Rb2WO4 (space group C2/m, #12); ML-r2SCAN+U; modulus of rigidity (G): 10 GPa
Ta4Zn3Fe8Mo (space group P4_2/nnm, #134); ML-r2SCAN meta-GGA; modulus of rigidity (G): 87 GPa